Machine-learning estimates for known or invented materials (not first-principles results)

When a film of Ni3Sb on diamond (111) is calculated with ML-r²SCAN, the interface energy is 3.30 J/m2.
When a film of Zr2Si on AlGaAs2 (110) is calculated with ML-r²SCAN, the interface energy is 0.56 J/m2.
We ran ML-r²SCAN on a film of Ni2B on AlGaN2 (000-1) and found that its interface energy is 2.29 J/m2.
We ran ML-r²SCAN on a film of YSb on O-terminated diamond (111) and found that its interface energy is -5.01 J/m2.
When a film of GdSi on GaAs (110) is calculated with ML-r²SCAN, the interface energy is -0.58 J/m2.
When a film of Ni2In3 on AlGaN2 (10-10) is calculated with ML-r²SCAN, the interface energy is 1.97 J/m2.
We ran ML-r²SCAN on a film of AgZn on CdTe (001) and found that its interface energy is 0.56 J/m2.
When a film of Pt3Si on AlP (001) is calculated with ML-r²SCAN, the interface energy is 0.17 J/m2.
We ran ML-r²SCAN on a film of Ga on InGaP2 (001) and found that its interface energy is 0.43 J/m2.
We ran ML-r²SCAN on NbRh3 on AlP(001) and found that its interface energy is 0.47 J/m2.
We ran ML-r²SCAN on a film of Mo3Ga on AlGaAs2 (001) and found that its interface energy is 1.49 J/m2.
When a film of ScGa on diamond (110) is calculated with ML-r²SCAN, the interface energy is 3.09 J/m2.
When a film of YGa2 on 4H-SiC (0001) is calculated with ML-r²SCAN, the interface energy is 1.72 J/m2.
We ran ML-r²SCAN on a film of Sn on GaAs (100) and found that its interface energy is 0.44 J/m2.
When a film of Ni2B on InP (100) is calculated with ML-r²SCAN, the interface energy is 0.96 J/m2.
When a film of TiCu on ZnO (000-1) is calculated with ML-r²SCAN, the interface energy is -3.36 J/m2.
When a film of HfGa2 on AlN (10-10) is calculated with ML-r²SCAN, the interface energy is 2.03 J/m2.
We ran ML-r²SCAN on a film of PtGe2 on O-terminated diamond (100) and found that its interface energy is -1.30 J/m2.
When a film of LaNi3 on CdSe (0001) is calculated with ML-r²SCAN, the interface energy is -1.50 J/m2.
When a film of VRh on CdS (000-1) is calculated with ML-r²SCAN, the interface energy is 0.18 J/m2.
We ran ML-r²SCAN on a film of Mg2Au on AlN (0001) and found that its interface energy is 1.64 J/m2.
When a film of ZrRh3 on InP (100) is calculated with ML-r²SCAN, the interface energy is -0.33 J/m2.
When a film of α-FeSi2 on GaSb (110) is calculated with ML-r²SCAN, the interface energy is 1.64 J/m2.
We ran ML-r²SCAN on a film of HfGe on Cd2SeTe (110) and found that its interface energy is 0.54 J/m2.
When a film of YSn3 on CdS (000-1) is calculated with ML-r²SCAN, the interface energy is -0.84 J/m2.
When a film of HfNi2Ga on AlAs (001) is calculated with ML-r²SCAN, the interface energy is 0.70 J/m2.
We ran ML-r²SCAN on a film of Ti3Cu4 on 6H-SiC (000-1) and found that its interface energy is 1.04 J/m2.
When a film of WNi4 on 3C-SiC (100) is calculated with ML-r²SCAN, the interface energy is 1.26 J/m2.
When a film of Y3Au2 on H-terminated diamond (100) is calculated with ML-r²SCAN, the interface energy is 1.12 J/m2.
We ran ML-r²SCAN on a film of Zr2Si on InGaP2 (110) and found that its interface energy is 0.01 J/m2.
We ran ML-r²SCAN on a film of CoZn13 on AlN (0001) and found that its interface energy is 1.72 J/m2.
We ran ML-r²SCAN on a film of YH2 on In2AsP (001) and found that its interface energy is -0.66 J/m2.